orthorhombic cesium thallium hafnium oxide (Cs3TlHf2O6) [Ama2] by ML-DFT-r2SCAN => elastic stiffness constant C11 92 GPa
Ag9Zn2Sn [P4/mmm] by ML-DFT-r2SCAN => elastic stiffness constant C11 117 GPa
monoclinic Ba2La8CuHg2Te10 [P2/c] by ML-r2SCAN+rVV10 => elastic stiffness constant C11 75 GPa
orthorhombic barium aluminum phosphide (Ba3Al2P4) [Pnma] by ML-DFT-r2SCAN => elastic stiffness constant C11 81 GPa
Ra3Cu2S6 [I4/mmm] by ML-DFT-r2SCAN => elastic stiffness constant C11 83 GPa
tetragonal calcium gold fluoride (CaAuF4) [I4/mcm] by ML-DFT-r2SCAN => elastic stiffness constant C11 121 GPa
NiCu5Ge2 [Pbam] by ML-DFT-r2SCAN => elastic stiffness constant C11 208 GPa
CaCdS2 [Pmn21] by ML-DFT-r2SCAN => elastic stiffness constant C11 77 GPa